| Crystal | Theory | Remark | ΔEv (film relative to the substrate) [eV] |
|---|---|---|---|
| tetragonal Si3Ge(112) [diamond structure (110)] with a cubic Mg2Ge(110) overlayer | ML-r2SCAN+rVV10 with HSE06 band edges | - | 0.11 |
| kesterite Cu2ZnSnS4(100) with an orthorhombic SrCO3(100) overlayer | ML-r2SCAN+rVV10 with HSE06 band edges | - | -1.95 |
| F-43m CdTe(110) on C2/c Ta2O5(100) | ML-r2SCAN+rVV10 with HSE06 band edges | - | 3.20 |
| orthorhombic RuSb2(010) with a monoclinic ZnWO4(010) overlayer | ML-r2SCAN+rVV10 with HSE06 band edges | - | -2.72 |
| trigonal SnS2(0001) with an α-AlAsO4(0001) overlayer | ML-r2SCAN+rVV10 with HSE06 band edges | - | -1.24 |
| rhombohedral Bi2Se3(0001) with a grossite CaAl4O7(100) overlayer | ML-r2SCAN+rVV10 with HSE06 band edges | - | -1.36 |
| tetragonal Sr4As2O(001) with a δ-ZnCl2(010) overlayer | ML-r2SCAN+rVV10 with HSE06 band edges | - | -3.52 |
| Fm-3m BaO(100) on C2/m As2Te3(201), fit 2 | ML-r2SCAN+rVV10 with HSE06 band edges | - | -0.30 |
| monoclinic BiO2(100) with a hexagonal AlN(10-10) overlayer | ML-r2SCAN+rVV10 with HSE06 band edges | - | 0.42 |
| cubic AgBr(100) with a tetragonal NdOBr(001) overlayer | ML-r2SCAN+rVV10 with HSE06 band edges | 4f levels left out | -1.90 |
| orthorhombic LaFeO3(110) with an orthorhombic CaSO4(010) overlayer | ML-r2SCAN+rVV10 with HSE06 band edges | - | -1.85 |
| stannite Ag2ZnSnS4(001) with an orthorhombic InGaN2(010) [wurtzite (10-10)] overlayer | ML-r2SCAN+rVV10 with HSE06 band edges | - | -0.03 |